Estimates, from a fitted model

compound | ML-estimated lattice constant c [Å]
Rb6NiS4 (space group P63mc, no. 186) is 9.37
Bi0.45Sb0.55 (space group R-3m, no. 166) is 17.00
PbHf0.57Ti0.43Fe0.009O3 (space group P4mm, no. 99) is 5.43
Ga2Pt2Pr (space group P4/nmm, no. 129) is 8.97
LaO0.55F0.45BiS2 (space group P4/nmm, no. 129) is 14.02
CeBa2Ge2 (space group I4/mmm, no. 139) is 13.99
AlKSe2 (space group I4/mcm, no. 140) is 7.74
ScHoP2O8 (space group I41/amd) is 6.26